Estimated by a model fitted to DFT

| compound | space group | system | theory | remark | result |
|---|---|---|---|---|---|
| 4H-SiC | P63mc | As on C's site next to Bi on Si's site | ML-estimated HSE06 | - | binding energy E_b (positive means attraction) for As_{C} (q = +1) + Bi_{Si} (q = +1) ⇌ (As_{C}–Bi_{Si}) (q = +2) -0.71 eV |
| ferroelectric orthorhombic hafnium oxide | - | In–Cr defect pair (In_{Hf}–Cr_{i}) | estimated HSE06 | shallow levels aren't counted | charge-state transition level (−/2−) under the CBM 0.95 eV |